Approximate values from a learned model for materials that may not exist (not simulated directly):

ML-HSE gives H<sub>24</sub>C<sub>17</sub>N<sub>2</sub>O<sub>6</sub> in #160 a birefringence of 0.106.
ML-HSE gives AgLaSnTeS<sub>2</sub> in #63 a birefringence of 0.318.
ML-r²SCAN predicts that Bi3Rh5O12 in Ia-3d has a birefringence of 0.011.
ML-HSE gives Au<sub>3</sub>Bi<sub>5</sub>Al<sub>2</sub>F<sub>30</sub> in #107 a birefringence of 0.071.
ML-HSE gives cubic NiGdSb a birefringence of 0.000.
ML-r²SCAN and r²SCAN+rVV10 predicts that TbRbSiS<sub>4</sub> in #19 has a birefringence of 0.239.
ML-PBEsol+U predicts that RuErO<sub>3</sub> in #62 has a birefringence of 0.175.
ML-HSE predicts that ZnMg<sub>4</sub>Ca<sub>3</sub>As<sub>4</sub>F<sub>4</sub> in #5 has a birefringence of 0.321.
ML-HSE predicts that MgAu<sub>2</sub>S<sub>4</sub>O<sub>16</sub> in #12 has a birefringence of 0.439.
ML-r²SCAN, of the electrons alone, at long wavelengths predicts that NaBiS2 in I41/amd has a birefringence of 1.213.
ML-PBEsol+U predicts that TcSr<sub>6</sub>O<sub>8</sub> in #225 has a birefringence of 0.006.
ML-r²SCAN predicts that Ca<sub>2</sub>Sr<sub>3</sub>Si<sub>2</sub>N<sub>6</sub> in #4 has a birefringence of 0.043.
ML-HSE06, on the structure from r²SCAN+U, of the electrons alone, at long wavelengths predicts that Mn<sub>2</sub>HgBaO<sub>6</sub> in #225 has a birefringence of 0.016.
ML-HSE gives Ca2ZnSi2O7 in P-421m a birefringence of 0.015.
ML-r²SCAN gives FeAl2N3 in Cc a birefringence of 0.054.
ML-HSE gives Pt<sub>3</sub>Ta<sub>2</sub>Sr<sub>3</sub>O<sub>14</sub> in #138 a birefringence of 0.070.
ML-HSE predicts that Ruddlesden–Popper Ti<sub>3</sub>Gd<sub>2</sub>Na<sub>2</sub>O<sub>10</sub> has a birefringence of 0.083.
ML-r²SCAN and r²SCAN+rVV10 predicts that ordered ZnGeSb<sub>0.5</sub>P<sub>1.5</sub> in #5 has a birefringence of 0.115.
ML-HSEsol, of the electrons alone, at long wavelengths predicts that CaBa<sub>2</sub>O<sub>2</sub>Cl<sub>2</sub> in #12 has a birefringence of 0.038.
ML-r²SCAN predicts that melilite-type Be<sub>2</sub>Sm<sub>2</sub>GeO<sub>7</sub> has a birefringence of 0.035.
ML-r²SCAN predicts that CaLiP<sub>3</sub>O<sub>9</sub> in #2 has a birefringence of 0.025.
ML-HSE06, of the electrons alone, at long wavelengths gives Na2O in Fm-3m a birefringence of 0.000.
ML-HSE gives rubidium uranyl nitrate in #167 a birefringence of 0.123.
ML-r²SCAN and r²SCAN+rVV10 gives Al<sub>2</sub>Ge<sub>2</sub>PbS<sub>8</sub> in #162 a birefringence of 0.195.
ML-HSE predicts that NbTa<sub>3</sub>PmSbO<sub>13</sub> in #56 has a birefringence of 0.072.
ML-HSE predicts that CrScY<sub>2</sub>S<sub>6</sub> in #14 has a birefringence of 0.083.
ML-r²SCAN+U and HSE06 gives V9Zn12HgO32 in C2/m a birefringence of 0.142.
ML-HSE gives ordered Li<sub>3</sub>Mg<sub>3</sub>Ga<sub>0.5</sub>Al<sub>0.5</sub>P<sub>4</sub> in #146 a birefringence of 0.032.
ML-PBEsol+U predicts that V<sub>8</sub>CaO<sub>16</sub> in #2 has a birefringence of 0.458.
ML-r²SCANh, of the electrons alone, at long wavelengths predicts that Li2Lu2HgTe5S3 in P3m1 has a birefringence of 0.731.
ML-r²SCAN and PBEsol+U gives GaB<sub>3</sub>TiSe<sub>8</sub> in #160 a birefringence of 0.746.
ML-r²SCAN and r²SCAN+rVV10 predicts that cadmium selenide in #160 has a birefringence of 0.013.